Predictions of a model fitted to DFT for known or invented materials.

With ML-DFT-r2SCAN, we obtain for largely disordered SrZr on amorphous ZrO2 (remark: a learned potential made the glass; this method failed a lab check) an eWF of 3.52 eV.

Calculations on Ru3Al on amorphous ZrO2 with ML-DFT-r2SCAN (remark: a learned potential made the glass; this method failed a lab check) yield an eWF of 4.30 eV.

Calculations on crystalline AuW on amorphous Al2O3 with ML-DFT-r2SCAN (remark: a learned potential made the glass; this method failed a lab check) yield an eWF of 4.67 eV.

With ML-DFT-r2SCAN, we obtain for crystalline Mo3YTc4 on amorphous ZrO2 (remark: a learned potential made the glass; this method failed a lab check) an eWF of 3.82 eV.

Calculations on largely disordered AuPt on amorphous HfSiO4, with 7 O/nm² at the interface with ML-DFT-r2SCAN (remark: a learned potential made the glass; this method failed a lab check) yield an eWF of 6.49 eV.

With ML-DFT-r2SCAN, we obtain for crystalline Co3YW4 on amorphous HfO2, with 4.5 O/nm² at the interface (remark: a learned potential made the glass; this method failed a lab check) an eWF of 4.00 eV.

With ML-DFT-r2SCAN, we obtain for W3Ga on amorphous Al2O3 (remark: a learned potential made the glass; this method failed a lab check) an eWF of 4.14 eV.

With ML-DFT-r2SCAN, we obtain for Nb3Lu on amorphous HfO2, with 2 O/nm² at the interface (remark: a learned potential made the glass; this method failed a lab check) an eWF of 3.52 eV.

Calculations on MoW on amorphous ZrO2, with 7 O/nm² at the interface with ML-DFT-r2SCAN (remark: a learned potential made the glass; this method failed a lab check) yield an eWF of 4.31 eV.

With ML-DFT-r2SCAN, we obtain for crystalline WN on amorphous HfSiO4 (remark: a learned potential made the glass; this method failed a lab check) an eWF of 4.51 eV.

With ML-DFT-r2SCAN, we obtain for crystalline Mo3Ta on amorphous HfSiO4 (remark: a learned potential made the glass; this method failed a lab check) an eWF of 4.22 eV.

With ML-DFT-r2SCAN, we obtain for Sc3Sb on amorphous ZrO2 (remark: a learned potential made the glass; this method failed a lab check) an eWF of 3.55 eV.

With ML-DFT-r2SCAN, we obtain for V3Cr on amorphous SiO2 (remark: a learned potential made the glass; this method failed a lab check) an eWF of 3.93 eV.

Calculations on largely disordered ScSr on amorphous HfO2 with ML-DFT-r2SCAN (remark: a learned potential made the glass; this method failed a lab check) yield an eWF of 3.28 eV.

With ML-DFT-r2SCAN, we obtain for crystalline Os3Tc on amorphous ZrO2, with 7 O/nm² at the interface (remark: a learned potential made the glass; this method failed a lab check) an eWF of 5.26 eV.

With ML-DFT-r2SCAN, we obtain for CoRu on amorphous HfO2, with 4.5 O/nm² at the interface (remark: a learned potential made the glass; this method failed a lab check) an eWF of 4.98 eV.